ML-r2SCAN+rVV10 gives tetragonal ordered K0.8Rb1.2TiP2 [P422] a hole mass of 1.12 m_e. ML-r²SCAN predicts that KNaLu2Se4O12 [P-1] has a hole mass of 4.9 m_e.